Mg₂ZnIn₄Cu₂Au₂ (space group P4̄m2), V_Zn⁰ center, Zn-rich / ML-r2SCAN / unrelaxed formation energy E_f 0.7 eV
Li2NbS6 (space group C2/m) / ML-r2SCAN+rVV10 / sound velocity v_T (shear mode) 2.3 km s⁻¹
amorphous In23Ga19Se46Te12 / ML-r2SCAN+rVV10 (remark: a learned potential made the glass) / mean coordination number 3
GeOS (space group Pmm2), at 300 K / ML-r2SCAN+rVV10 / κ_L 21 W/m-K
Ba₄Ru₃O₁₀ (space group I4/mmm) / ML-r2SCAN / Weiss temperature 695 K
LiBaAgSiS4 (space group I-4) / ML-r2SCAN shifted to the HSE06 gap / refractive index extrapolated to infinite wavelength 2.2
Rb₂TlAmF₆ (space group P2₁/c) / ML-r2SCAN shifted to the HSE06 gap / ν_d 55
YZrFe₂Ni₄P₁₀ (space group P4/nmm) / ML-r2SCAN / elastic stiffness C44 88 GPa